# Predictions of a model fitted to DFT

crystal & symmetry & system & method & remark & ionization potential [eV] \\
\hline
monoclinic La1 O4 Ta1 & P2$_1$/c, no. 14 & (10$\bar{1}$) slab, from the bulk band edges & ML-HSE06 hybrid DFT & - & 7.41 \\
monoclinic Mo1 O5 Sn2 & C2/m, no. 12 & (201) slab, from the bulk band edges & ML-HSE06 hybrid DFT & - & 6.10 \\
erniggliite (Tl$_2$SnAs$_2$S$_6$) & - & (10$\bar{1}$0) slab, from the bulk band edges & ML-HSE06 hybrid DFT & - & 5.92 \\
rhombohedral Mg1 Pd1 S3 & R3c, no. 161 & (11$\bar{2}$0) slab, from the bulk band edges & ML-r2SCAN meta-GGA & - & 6.20 \\
double perovskite Sr$_2$NiMoO$_6$ & I4/m, no. 87 & (310) slab, from the bulk band edges & ML-HSE06 hybrid DFT & - & 7.02 \\
monoclinic F8 Mo1 Sc1 Sr4 & P2/m, no. 10 & (001) slab, from the bulk band edges & ML-HSE06 hybrid DFT & - & 3.08 \\
monoclinic Al6 Mg1 O16 Sc4 & C2/m, no. 12 & (131) slab, from the bulk band edges & ML-r2SCAN meta-GGA & - & 7.10 \\
orthorhombic La2 Ra1 Te4 & Cmcm, no. 63 & (100) slab, from the bulk band edges & ML-r²SCAN+rVV10 & - & 5.19 \\
Mg5VO6 & P-3m1 & (01-13) surface, from the bulk band edges & ML-HSE06 hybrid DFT & - & 3.02 \\
monoclinic Na3 O14 Ti6 & Pm, no. 6 & (11$\bar{1}$) slab, from the bulk band edges & ML-r2SCAN meta-GGA & - & 6.32 \\
orthorhombic Cu6 O13 Rb7 & Cmcm, no. 63 & (023) slab, from the bulk band edges & ML-r2SCAN meta-GGA & - & 4.22 \\
rhombohedral B1 O3 Sm1 & R$\bar{3}$c, no. 167 & (10$\bar{1}$1) slab, from the bulk band edges & ML-HSE06 hybrid DFT & 4f levels left out & 6.91 \\
AgMgAsO4 & I-4 & (121) surface, from the bulk band edges & ML-HSE06 hybrid DFT & - & 8.14 \\
monoclinic Al1 Ca1 Nb1 O5 & C2/c, no. 15 & (11$\bar{2}$) slab, from the bulk band edges & ML-r2SCAN meta-GGA & - & 7.51 \\
orthorhombic O5 Ti2 Zr1 & Cmcm, no. 63 & (110) slab, from the bulk band edges & ML-r²SCAN+U & - & 4.01 \\
hexagonal O5 Ru1 Sr1 & P6$_4$22, no. 181 & (11$\bar{2}$1) slab, from the bulk band edges & ML-HSE06 hybrid DFT & - & 7.56 \\